Read every value below as a machine-learned estimate of what the stated method would give, not as a calculation or measurement. Some random noise has been added.

Evaluating the interfacial segregation energy (energy at the preferred interface site, taking the semiconductor interior as zero) for Be substituting for Si at the plane of contact between Mg and Si(111) (remark: an idealized interface) with estimated r²SCAN gives -1.3 eV.
The estimated r²SCAN value of the energy of segregation (dopant at the optimal interface site minus dopant in the semiconductor) for Pt at an interstitial site in the interfacial region of Mg/Si(001) (remark: an idealized interface) is -2.7 eV.
Our estimated r²SCAN estimate of the dopant segregation energy for an extra Cr atom between lattice sites located at the Si(111)/ZrIr₃ (relaxed from COD 1523584) boundary (remark: an idealized interface) is about -1.5 eV.
For a single B interstitial in the interfacial region of Li (bcc)/Si(111) (remark: an idealized interface), the interfacial segregation energy at the estimated r²SCAN level of theory is -3.5 eV.
According to estimated r²SCAN, the interface segregation energy for the LaGe/Si(001) interface with one B atom in place of a host Si atom (remark: an idealized interface) equals about -0.7 eV.
In estimated r²SCAN, the interfacial segregation energy associated with the Hf₃Ge₂/Si(001) heterointerface hosting one Ta atom in an interstitial position (remark: an idealized interface) is -2.9 eV.
The predicted interfacial segregation energy (energy at the preferred interface site, taking the semiconductor interior as zero) for interstitial Mo where VSi₂ meets Ge(110) (remark: an idealized interface), using estimated r²SCAN, is -3.33 eV.
The estimated r²SCAN data give the segregation energy per atom (most stable interface position minus a position inside the semiconductor) for an interstitial Ta atom at the CaGe (CrB type)/Si(110) interface (remark: an idealized interface) as -1.5 eV.
The interface segregation energy for the Te-on-Ge substitution at the YGa₆ (relaxed from COD 1523759)/Ge(001) interface (remark: an idealized interface), according to estimated r²SCAN, is -1.3 eV.
What does estimated r²SCAN give for the segregation energy (best interface site versus semiconductor bulk, negative values favour pile-up) of the Mg (hcp)/Si(110) interface with a single H interstitial (remark: an idealized interface)? -1.79 eV.
When one Bi atom in place of a host Si atom where a-La₀.₆Sc₀.₄O₁.₅ meets SiGe(001) (remark: an idealized interface; a learned potential made the glass) is treated with estimated r²SCAN, the dopant segregation energy (positive if the dopant prefers the semiconductor interior to every interface site) is -0.35 eV.
In this work, the segregation energy (best interface site versus semiconductor bulk, negative values favour pile-up) for a-ErLaO₃ on Si(001) with the Pt interstitial at the interface (remark: an idealized interface; a learned potential made the glass) at the estimated r²SCAN level is about -0.8 eV.
The estimated r²SCAN functional places the segregation energy (minimum dopant energy over interface sites minus its energy within the semiconductor) for an interstitial Zn atom where a-Ho₂Si₂O₇ meets Si(001) (remark: an idealized interface; a learned potential made the glass) at -3.1 eV.
The segregation energy (final minus initial energy as the dopant leaves the semiconductor interior for the best interface site) for the Be-on-Si substitution at the junction of NiGe and Si(110) (remark: an idealized interface), according to estimated r²SCAN, is -1.69 eV.
